- monoclinic SnHfCo2O6 in No. 5: ML-r2SCAN+U Debye temperature 468 K